formula  space group  system  theory  remark  transition level above valence band (0/-1) [eV]
dolomite-type SrMgC2O6  -  vacancy on the strontium sublattice  ML-HSE06  further charges may be stable  0.90
CuSrSbOSe2  P21/m, no. 11  nitrogen substitutional on oxygen  ML-HSE06  further charges may be stable  0.02
Al5C3N  P63mc, no. 186  boron substitutional on carbon  ML-r2SCAN with HSE06 band edges  further charges may be stable  0.16
silicon(IV) sulfide (SiS2)  P63/mmc, no. 194  vacancy on the sulfur sublattice  ML-HSE06  further charges may be stable  2.05
CuBO2  I-42d, no. 122  nitrogen substitutional on oxygen  ML-HSE06  further charges may be stable  1.42
In2ZnSe2S2  F-43m, no. 216  zinc on the selenium site  ML-r2SCAN+rVV10 with HSE06 band edges  further charges may be stable  1.80
MnC4N2H4Cl2  C2/m, no. 12  vacancy on the carbon sublattice  ML-HSE06  further charges may be stable  2.56
lithium boronitride (Li3BN2)  P21/c, no. 14  cobalt substitutional on lithium  ML-DD-RSH-CAM  further charges may be stable  5.26
phosphorus(V) nitride (P3N5)  C2/c, no. 15  carbon substitutional on nitrogen  ML-DD-RSH-CAM  further charges may be stable  2.19
CsSi3BP4  P1, no. 1  phosphorus self-interstitial  ML-r2SCAN+rVV10 with HSE06 band edges  further charges may be stable  1.13
ordered AgInTe1.5S0.5  C2, no. 5  gallium substitutional on indium  ML-r2SCAN+rVV10 with HSE06 band edges  further charges may be stable  1.34
Sc4C3  I-43d, no. 220  boron substitutional on carbon  ML-r2SCAN with HSE06 band edges  further charges may be stable  0.00
nickel(II) selenate (NiSeO4)  Cmcm, no. 63  vacancy on the nickel sublattice  ML-HSE06  further charges may be stable  1.35
tellurium (Te)  P3121, no. 152  substitutional antimony  ML-r2SCAN+rVV10 with HSE06 band edges  further charges may be stable  0.00
YPS (Y2Si2O7)  P21/c, no. 14  oxygen on the silicon site  ML-r2SCAN with HSE06 band edges  further charges may be stable  3.02
NbLi4KO5  P-1, no. 2  nitrogen substitutional on oxygen  ML-r2SCAN with HSE06 band edges  further charges may be stable  1.95
P-copper(I) tetrathiomolybdate  -  vanadium substitutional on copper  ML-r2SCAN+rVV10 with HSE06 band edges  further charges may be stable  1.80
Bi2Mg2Ba  P-3m1, no. 164  potassium substitutional on barium  ML-r2SCAN+rVV10 with HSE06 band edges  further charges may be stable  0.01
LiGaW2O8  P2/c  N on O's site  ML-HSE06  further charges may be stable  1.98
Y2Mo4O15  P21/c  Nb on Mo's site  ML-DD-RSH-CAM  further charges may be stable  3.03
lithium yttrium tetraphosphate (LiYP4O12)  C2/c, no. 15  bismuth substitutional on oxygen  ML-HSE06  further charges may be stable  4.65
Bi7La2O14  P1, no. 1  oxygen self-interstitial  ML-r2SCAN+rVV10 with HSE06 band edges  further charges may be stable  0.64
Cs3GeTeS3  C2/m, no. 12  vacancy on the tellurium sublattice  ML-HSE06  further charges may be stable  1.85
GaAuSe2  Cc, no. 9  vacancy on the selenium sublattice  ML-DD-RSH-CAM  further charges may be stable  1.48
YRbS2  R-3m, no. 166  chromium substitutional on yttrium  ML-r2SCAN+rVV10 with HSE06 band edges  further charges may be stable  2.65
anticotunnite dilithium oxide  -  carbon substitutional on oxygen  ML-r2SCAN with HSE06 band edges  further charges may be stable  3.75
BaY4Si5O17  P21/m  Na on Ba's site  ML-HSE06  further charges may be stable  0.76
Hf2Y2O5Se2  I4/mmm, no. 139  silicon substitutional on hafnium  ML-DD-RSH-CAM  further charges may be stable  2.93
BGaTe2  I-42d, no. 122  tellurium self-interstitial  ML-HSE06  further charges may be stable  0.91
ordered CdSiAg2Te2.4Se1.6  P-1, no. 2  nickel substitutional on silver  ML-r2SCAN+rVV10 with HSE06 band edges  further charges may be stable  1.17
GaYSiO  R-3m, no. 166  silicon on the oxygen site  ML-HSE06  further charges may be stable  0.19
Be2SrN2  I4/mcm, no. 140  silicon substitutional on nitrogen  ML-r2SCAN with HSE06 band edges  further charges may be stable  2.39